Approximate values from a learned model for possibly hypothetical materials (not first-principles results).

We ran ML-r2SCAN on NbInBa$_2$N$_4$ [Pmn2$_1$, No. 31] and found that its hydrostatic bulk modulus is 78 GPa.
We ran ML-r2SCAN on V$_2$Nb$_2$Ta$_4$LaSr$_7$S$_{24}$ [C2, No. 5] and found that its size of the spin polarisation at Fermi level is 33.7 %.